monoclinic Sr2Si3Ge2Pb3O15 (Cc, #9) | ML-r2SCAN | predicted least direct gap with spin-orbit coupling 3.56 eV